Machine-learning estimates, not calculations

wurtzite GaN in No. 186, complex formed by an arsenic-for-nitrogen substitution and a manganese interstitial
functional: ML-hybrid DFT (HSE06)
remark: shallow levels aren't counted
donor level (+1/0) above Ev: 2.44 eV